Surrogate-model predictions

Crystal & Theory & Remark & W$_{sep}$ [J/m²] \\
\hline
NbC(100) [Fm-3m] on top of CuS$_{2}$(100) [Pa-3] & ML-predicted r2SCAN+rVV10 & - & 1.2 \\
Fm-3m Ni(111) on R-3m CdCl2(0001) & ML-predicted r2SCAN+rVV10 & this method failed a lab check: work of separation & 0.4 \\
NbP(001) [I4$_{1}$md] on top of CrO$_{2}$(101) [P4$_{2}$/mnm] & ML-predicted r2SCAN+rVV10 & - & 3.6 \\
CdSe(0001)A [P6$_{3}$mc] on top of WSe$_{2}$(0001) [P6$_{3}$/mmc] & ML-predicted r2SCAN+rVV10 & - & 0.2 \\
Co$_{2}$MnSi(110) [Fm-3m] on top of KMgF$_{3}$(110) [Pm-3m] & ML-predicted r2SCAN+rVV10 & this method failed a lab check: work of separation & 0.6 \\
SiSe$_{2}$(110) [Ibam] on top of K$_{3}$OI(100) [Pm-3m] & ML-predicted r2SCAN+rVV10 & - & 0.4 \\
Sr(111) in contact with LiGaO$_{2}$(010) & ML-predicted r2SCAN+rVV10 & this method failed a lab check: a work of adhesion's change between two substrates & 2 \\
LaRhO$_{3}$(100) [Pnma] on top of CeO$_{2}$(110) [Fm-3m] & ML-predicted r2SCAN+rVV10 & - & 2 \\
WC(10-11) [P-6m2] on top of DyH$_{2}$(110) [Fm-3m] & ML-predicted r2SCAN+rVV10 & - & 2.7 \\
Pnma SrNbO3(101) on P21/c NdS2(100) & ML-predicted r2SCAN+rVV10 & this method failed a lab check: work of separation & 2 \\
SrHg(110) [Pm-3m] on top of SnO$_{2}$(110) [P4$_{2}$/mnm] & ML-predicted r2SCAN+rVV10 & this method failed a lab check: work of separation & 2.1 \\
BaTiO$_{3}$(010) [Amm2] on top of ThOSe(001) [P4/nmm] & ML-predicted r2SCAN+rVV10 & - & 0.4 \\
LuMg(100) [Pm-3m] on top of ZrGe(110) [Pnma] & ML-predicted r2SCAN+rVV10 & - & 2.7 \\
TaP(001) [I4$_{1}$md] on top of Mg$_{3}$Sb$_{2}$(0001) [P-3m1] & ML-predicted r2SCAN+rVV10 & this method failed a lab check: work of separation & 2.5 \\
CuAl$_{2}$(211) [I4/mcm] on top of ZnTe(100) [F-43m] & ML-predicted r2SCAN+rVV10 & this method failed a lab check: work of separation & 0.9 \\
PrPt$_{2}$(100) [Fd-3m] on top of PbSe(100) [Fm-3m] & ML-predicted r2SCAN+rVV10 & this method failed a lab check: work of separation & 1.6 \\
Mo$_{2}$B(101) [I4/mcm] on top of YGa$_{2}$(11-20) [P6/mmm] & ML-predicted r2SCAN+rVV10 & - & 3.2 \\
TaN(10-11) [P-62m] on top of CoSn(10-10) [P6/mmm] & ML-predicted r2SCAN+rVV10 & - & 2.7 \\
P63/mmc Mg(0001) on Pm-3m SrMg(110) & ML-predicted r2SCAN+rVV10 & - & 1.2 \\
Au(001) on VSi2(11−21) (C40 structure) & ML-predicted r2SCAN+rVV10 & this method has passed no lab check, and failed one on pairs that react & 2.7 \\
I41/amd MoB(001) on I-42d SiO2(110) & ML-predicted r2SCAN+rVV10 & this method failed a lab check: work of separation & 1.7 \\
Au(100) [Fm-3m] on top of BaAgP(10-12) [P6$_{3}$/mmc] & ML-predicted r2SCAN+rVV10 & this method failed a lab check: work of separation & 1.8 \\
CoSn$_{2}$(101) [I4/mcm] on top of Ag$_{3}$PO$_{4}$(110) [P-43n] & ML-predicted r2SCAN+rVV10 & this method failed a lab check: work of separation & 1.5 \\
WC(11-20) [P-6m2] on top of InAs(111)A [F-43m] & ML-predicted r2SCAN+rVV10 & this method failed a lab check: work of separation & 2 \\